C6H18N4O4 (space group No. 14)
functional: ML-r2SCAN+rVV10 shifted to the HSE06 gap
optical constant n at 589 nm: 1.6

BaCa3O12Po2Sn2 (space group No. 13)
functional: ML-r2SCAN shifted to the HSE06 gap + SOC
optical constant n at 589 nm: 2.3

K4Tc2HgBr6Cl12 (space group C2)
functional: ML-r2SCAN+rVV10 shifted to the HSE06 gap
optical constant n at 589 nm: 2.3

Bi5FeO15Ti3 (space group No. 8)
functional: ML-r2SCAN+U+rVV10 shifted to the HSE06 gap
optical constant n at 589 nm: 2.5

Cl7Fe2Rb2 (space group No. 12)
functional: ML-r2SCAN+U+rVV10 shifted to the HSE06 gap
optical constant n at 589 nm: 1.6

C3H6NaS7P (space group P21/c)
functional: ML-r2SCAN+rVV10 shifted to the HSE06 gap
optical constant n at 589 nm: 2.1

LaLi3Se3 (space group No. 115)
functional: ML-r2SCAN+rVV10 shifted to the HSE06 gap
optical constant n at 589 nm: 2.4

Sc4Al8S9N6 (space group P-1)
functional: ML-r2SCAN shifted to the HSE06 gap
optical constant n at 589 nm: 2.4

C24H30P6O6Se2 (space group No. 2)
functional: ML-r2SCAN+rVV10 shifted to the HSE06 gap
optical constant n at 589 nm: 1.9

NaO2Sn (space group No. 13)
functional: ML-r2SCAN+rVV10 shifted to the HSE06 gap
optical constant n at 589 nm: 2.2

KCo4(PO4)3 (space group Pnnm)
functional: ML-r2SCAN+U shifted to the HSE06 gap
optical constant n at 589 nm: 1.7

Cs4Rb2SbAs (space group R3)
functional: ML-r2SCAN+rVV10 shifted to the HSE06 gap
optical constant n at 589 nm: 2.6